Surrogate-model predictions

| formula | case | method | remark | (−2/−3) charge transition level above the VBM [eV] |
|---|---|---|---|---|
| corundum (Al2O3) | Li at the Al position adjacent to Ta at the Al position | ML-estimated HSE06 | shallow levels aren't counted | 8.09 |